Estimated by a model fitted to DFT

| Crystal | Functional | Remark | Work of separation [J m-2] |
|---|---|---|---|
| R-3m RbTmO2(10-11) on I-42d MgGeAs2(110) | ML-r²SCAN+rVV10 | - | 0.7 |
| film of YCo₅(101̄0) [P6/mmm] on potassium iodide (100) [Fm3̄m] | ML-r²SCAN+rVV10 | this method failed a lab check: work of separation | 0.7 |
| Im-3m Ta(110) on Fm-3m PtIn2(110) | ML-r²SCAN+rVV10 | - | 3.5 |
| Im-3m Ta(110) on Pnma NiGe(001) | ML-r²SCAN+rVV10 | - | 3.7 |